Output of a DFT surrogate for possibly hypothetical materials.

[ML-r²SCAN] GaRb5Te8 [No. 82]: average electron effective mass = 0.75 mₑ